About these data: all values are estimated by a machine-learned model of the named method and are neither calculated nor measured. Some random noise has been added.

At the ML-estimated r2SCAN+rVV10 level, the interfacial work of separation for antimony(0001) on K2NiF4-type strontium orthotitanate (001) with 7.5e14 atoms/cm² of fluorine between them (remark: this method failed a lab check: a work of adhesion's change between two substrates) is about 0.91 J m⁻².
When the interface between rhenium(0001) and hafnium oxide (101) (tetragonal zirconia type) containing boron at a coverage of 0.43 ML (remark: not checked against measurements) is treated with ML-estimated r²SCAN, the work of separation is about 1.4 J m⁻².
Q: What is the ML-estimated r2SCAN+rVV10 work of separation (relaxed, with the impurity staying on whichever surface gives the lower energy) for MnP-type nickel germanide (011) coated with iron(110), with 6.5 atoms/nm² of oxygen at the boundary (remark: this method has passed no lab check, and failed one on pairs that react)? A: about 1.4 J m⁻².
The ML-estimated r²SCAN value of the work of adhesion (energy per area to part the interface into relaxed surfaces, leaving the impurity where the energy is lower) for the gold(111)/Mo-terminated rhombohedral MoB2-type molybdenum diboride (0001) boundary decorated with 1.8 sulfur atoms per square nanometre (remark: not checked against measurements) is 2.5 J m⁻².
In the ML-estimated r²SCAN description of nickel(111) on silicon nitride (0001) (α-silicon nitride type) with oxygen at 0.11 monolayer coverage where the two meet (remark: not checked against measurements), the relaxed adhesion energy (work per area to split the interface, minimized over which surface keeps the impurity) is 2.1 J m⁻².
For rhodium(111) bonded to orthorhombic perovskite-type lanthanum scandate (001) with 9.7 atoms of hydrogen per square nanometre in between (remark: this method failed a lab check: a work of adhesion's change between two substrates), ML-estimated r2SCAN+rVV10 gives the work of separation (relaxed separated slabs minus the joined interface, per unit area, with the impurity on its preferred side) as 1.3 J m⁻².
The ML-estimated r2SCAN+rVV10 data give the relaxed interfacial work of separation for a layer of lead(111) on a substrate of Zr-terminated 211 MAX-type zirconium tin carbide (0001) with 4.4e14 chlorine atoms per square centimetre sandwiched between them (remark: this method has passed no lab check, and failed one on pairs that react) as about 1.2 J m⁻².
Modelling an interface holding nitrogen at a dose of 6.0e14 cm^-2 between indium(101) and Mo-terminated CuAl2-type dimolybdenum boride (001) (remark: this method has passed no lab check, and failed one on pairs that react) with ML-estimated r2SCAN+rVV10, one finds that the relaxed work of separation is 1.48 J m⁻².
[ML-estimated r2SCAN+rVV10] The relaxed interfacial work of separation for the indium(101)/Al-terminated 211 MAX-type vanadium aluminum carbide (0001) junction incorporating sulfur at an areal density of 3.1 nm^-2 (remark: this method has passed no lab check, and failed one on pairs that react) is 0.8 J m⁻².
Based on ML-estimated r²SCAN, the relaxed work of adhesion for the CuZn(110)/rock salt-type zirconium nitride (001) interface with chlorine at a coverage of 0.19 ML (remark: not checked against measurements) is estimated at 0.4 J m⁻².
The ML-estimated r²SCAN data give the relaxed work of separation (impurity left on the energetically preferred surface) for the silver(111)/hafnium oxide (001) (baddeleyite type) interface after the addition of titanium impurities at 3.2e14 cm⁻² (remark: not checked against measurements) as 1.1 J m⁻².
